Neural-network predictions for possibly hypothetical materials.

The (010) face of orthorhombic MgFeAl2Cr2O8 (Imm2) (from the bulk band edges) was studied in ML-r²SCAN+rVV10, where its ionization potential equals 4.65 eV.

Within ML-r²SCAN with hybrid band edges, amorphous Ga0.5Si0.5O1.07N0.46/ML molybdenum diselenide (remark: a learned potential made the glass; this method failed a lab check) is found to have an electron barrier of 0.78 eV.

Within ML-r²SCAN, monoclinic barium ytterbium niobate (P21) is found to have a formation energy of -3.30 eV/atom.

trigonal Cs2KBr3 (P-3m1) was studied in ML-r²SCAN+rVV10, where its formation energy equals -2.02 eV/atom.

Within an ML model of the study of adsorption in HSE06 (starting from r²SCAN's structures), the (10-10) surface of Hf4GeC3 (P63/mmc) is found to have an adsorption energy of H by HSE06 of -0.33 eV.

Within ML-r²SCAN+U, hexagonal NbV3O9 (P-62m) (remark: without LO-TO splitting) is found to have a highest zone-center phonon of 990 cm-1.

Within ML-HSE06, F on the Tl site (FTl) in monoclinic Tl3BiF6 (C2/m) (remark: further charges may be stable) is found to have a transition level above valence band (+1/0) of 0.77 eV.

trigonal Na2Cr2InS6 (P3m1) was studied in ML-HSE06, where its estimated band gap equals 0.00 eV.